Estimates, from a fitted model

For each compound: ML-estimated stiffness coefficient C44 [GPa]; ML-estimated atomic volume [Å³]
MnFe6Ge4: 45 12.8
TiMn: 73 14.0
In2FeO4: 66 12.6
Ag2W3Se7: 22 21
Se0.8Co5.8144Ni0.5056W0.88: 100 11.9
In0.95Sn0.05: 9 26
CsBiF4: 14 19.3
Dy0.6Ho0.4: 24 31
MgBeF4: 44 10.9
Nb3Ge2: 110 16.6
NiSe6O13 (R-3): 22 13.8
Mo0.4Pt0.6: 140 15.0
In2Ir: 45 20
Ni2GeS4: 43 16.7
ScIn: 60 23
Ca8Ni2Pt5O20: 56 11.8
Ca0.47Cd0.53O: 59 13.3
LiSrF3: 50 11.7
LiZnF3: 41 10.3
Yb2Mo2S7: 37 19.5
YCr4CoAs2: 76 14.8
Mg2Te: 17 26
TiCu2S4: 25 18.0
Fe0.24Mn0.76: 120 12.2